crystal	space group	system	method	surface formation energy [J/m2]
Cr5Ga	Cmmm	(130) surface	ML-r2SCAN	2.29